{"compound": "Mg2SnGeAs4", "space_group": "No. 82", "system": "vacant Sn site, in the growth regime where the defect forms most readily", "method": "ML-r2SCAN with HSE06 band edges", "remark": "further charges may be stable", "E_form (EF at midgap) [eV]": 2.22}
{"compound": "Sr2ScGaS5", "space_group": "Cmc21", "system": "Cr on Ga's site", "method": "an ML model of the study of a defect (r2SCAN, against HSE06's band edges)", "remark": "further charges may be stable", "defect formation energy for a midgap Fermi level, minimized over the allowed atomic chemical potentials [eV]": 0.80}
{"compound": "In2O(PO4)", "space_group": "No. 2", "system": "N-on-O substitution, in the growth regime where the defect forms most readily", "method": "ML-r2SCAN with HSE06 band edges", "remark": "further charges may be stable", "E_form (EF at midgap) [eV]": 1.78}
{"compound": "Ca5Ge3O11", "space_group": "No. 2", "system": "Li-on-Ca substitution, in the growth regime where the defect forms most readily", "method": "ML-r2SCAN with HSE06 band edges", "remark": "further charges may be stable", "E_form (EF at midgap) [eV]": 0.52}
{"compound": "BaWTeO5F2", "space_group": "No. 14", "system": "H in an interstitial position, in the growth regime where the defect forms most readily", "method": "ML-r2SCAN with HSE06 band edges", "remark": "further charges may be stable", "E_form (EF at midgap) [eV]": 0.30}
{"compound": "bixbyite Lu2O3", "system": "N-on-O substitution, in the growth regime where the defect forms most readily", "method": "ML-r2SCAN with HSE06 band edges", "remark": "further charges may be stable", "E_form (EF at midgap) [eV]": 1.77}
{"compound": "CsBiMoSe5", "space_group": "No. 53", "system": "Gd-on-Mo substitution, in the growth regime where the defect forms most readily", "method": "ML-r2SCAN+rVV10 with HSE06 band edges", "remark": "further charges may be stable", "E_form (EF at midgap) [eV]": 2.21}
{"compound": "YInO2Se", "space_group": "No. 11", "system": "vacant In site, in the growth regime where the defect forms most readily", "method": "ML-r2SCAN with HSE06 band edges", "remark": "further charges may be stable", "E_form (EF at midgap) [eV]": 2.95}